Machine-learning estimates, not calculations

Compound	Theory	Remark	Work of separation [J/m²]
hexagonal Zn (0001) covered by orthorhombic MoP₂ (010)	estimated r2SCAN+rVV10	-	1
RuSi (110) covered by Ir (111)	estimated r2SCAN+rVV10	this method has passed no lab check, and failed one on pairs that react	4.5
cubic TiIr₃ (100) covered by cubic Yb (100)	estimated r2SCAN+rVV10	-	3.3
LaGaO₃ (120) covered by Sc (0001)	estimated r2SCAN+rVV10	this method failed a lab check: a work of adhesion's change between two substrates	3.1
P6/mmm TiB2(0001) on Pm-3m SrHg(100)	estimated r2SCAN+rVV10	-	2.7
orthorhombic Sr₂Sn (001) covered by orthorhombic SrCO₃ (100)	estimated r2SCAN+rVV10	-	1.1
Cmcm Hf3AlN(001) on P63/mmc Mg(10-11)	estimated r2SCAN+rVV10	-	2.5
cubic Ti₃AlN (111) covered by hexagonal Cd (0001)	estimated r2SCAN+rVV10	-	2.2
cubic TiC (100) covered by hexagonal ZrNi₃ (10-10)	estimated r2SCAN+rVV10	-	3.2
Cmcm NbB(111) on Pm-3m LaZn(111)	estimated r2SCAN+rVV10	-	3
hexagonal AgCoO₂ (10-10) covered by orthorhombic Cu₃Ge (100)	estimated r2SCAN+rVV10	this method failed a lab check: work of separation	1.2
cubic RuTe₂ (110) covered by cubic CoAl (110)	estimated r2SCAN+rVV10	this method failed a lab check: work of separation	1.9